Calculated results with some random noise added

monoclinic O₂Zr, pair made of C replacing O and Sc replacing Zr
functional: approximate hybrid DFT (HSE06)
binding energy Eb for C_{O}²⁻ + Sc_{Zr}⁻ -> (C_{O}–Sc_{Zr})³⁻ (positive if bound): -0.92 eV

alpha-Al₂O₃ (No. 167), pair made of Cl replacing O and Hf replacing Al
functional: approximate hybrid DFT (HSE06)
remark: Cl_O–Hf_Al(0) has rearranged away from the named sites; the host may rearrange around Cl_O–Hf_Al(0); the host may rearrange around Cl_O–Hf_Al(-2)
(0/2-) thermodynamic transition level below the conduction band edge: 0.62 eV

beta-Ga₂O₃ (No. 12), pair made of Ge replacing Ga and Mg replacing Ga
functional: approximate hybrid DFT (HSE06)
binding energy Eb for Fermi level at the host's own trapped hole's level (positive if bound): 0.09 eV

InP (No. 216), diffusion of interstitial Ti, zinc-blende, q = +4
functional: approximate DFT (r2SCAN)
migration barrier in all three dimensions: 2.39 eV

monoclinic HfO2 (P21/c), Sn on Hf's site next to interstitial F
functional: approximate hybrid DFT (HSE06)
remark: Sn_Hf–F_i can rearrange into a lower defect; the host may rearrange around F_i(0); F_i can rearrange into a lower defect
binding energy Eb for neutral pair from neutral constituents (positive if bound): 0.39 eV

wurtzite GaN (No. 186), pair made of Fe replacing Ga and the N self-interstitial
functional: approximate hybrid DFT (HSE06)
binding energy Eb for Fermi energy at the conduction band edge (positive if bound): 0.6 eV

bixbyite In₂O₃ (No. 206), pair made of N replacing O and Zr replacing In
functional: approximate hybrid DFT (HSE06)
remark: N_O–Zr_In(+3) has rearranged away from the named sites
binding energy Eb for N_{O}²⁺ + Zr_{In}⁺ -> (N_{O}–Zr_{In})³⁺ (positive if bound): -0.78 eV

beta-N₄Si₃, pair made of P replacing Si and a Si-on-N antisite defect
functional: approximate hybrid DFT (HSE06)
remark: P_Si–Si_N(-2) can rearrange into a lower defect; some electrons of P_Si–Si_N(-3) may be the host's own; P_Si–Si_N can rearrange into a lower defect
(2-/3-) thermodynamic transition level above the valence band edge: 5.71 eV

4H-CSi, pair made of P replacing C and a H interstitial defect
functional: approximate hybrid DFT (HSE06)
binding energy Eb for P_{C}⁺ + Hᵢ⁺ -> (P_{C}–Hᵢ)²⁺ (positive if bound): -0.36 eV

c-Si, pair made of substitutional Sn and a H interstitial defect
functional: approximate hybrid DFT (HSE06)
(+/-) thermodynamic transition level below the conduction band edge: 0.17 eV

La₂O₃ (No. 164), diffusion of interstitial Ru, hexagonal, q = +1, unpaired electrons: 1
functional: approximate DFT (r2SCAN)
energy barrier for migration within the (0 0 1) plane: 2.12 eV

argutite (GeO₂), pair made of F replacing O and Sb replacing Ge
functional: approximate hybrid DFT (HSE06)
binding energy Eb for neutral pair from neutral constituents (positive if bound): 0.04 eV